These calculated values have been blurred a little, so none is exact

Calculations on a complex of Mg on the Hf site and F at an interstitial site (Mg$_{\mathrm{Hf}}$–F$_{\mathrm{i}}$) in m-hafnium oxide with approximate HSE (remark: Mg_Hf–F_i(-1) can rearrange into a lower defect; Mg_Hf–F_i can rearrange into a lower defect) yield a transition level above valence band (-1/-3) of 2.02 eV.

Calculations on a complex of C on the O site and C on the O site (C$_{\mathrm{O}}$–C$_{\mathrm{O}}$) in monoclinic zirconia with approximate HSE (remark: a level of C_O–C_O may be missing) yield a transition level above valence band (0/-2) of 4.46 eV.